{"compound": "TaWMoCr", "space_group": "F4̄3m", "system": "neutral chromium vacancy defect (Vac_Cr), chromium chemical potential at its upper limit", "method": "ML-r2SCAN", "formation enthalpy [eV]": 2.57}
{"compound": "amorphous Ga15Ag18Se67", "method": "ML-r²SCAN+rVV10", "remark": "a learned potential made the glass", "mass density [g cm⁻³]": 5.45}